Machine-learning estimates, not calculations

We ran ML-estimated HSE06 on the La_Hf-Cu_i complex in polar orthorhombic HfO2 and found that its binding energy of the -2 complex is 0.35 eV.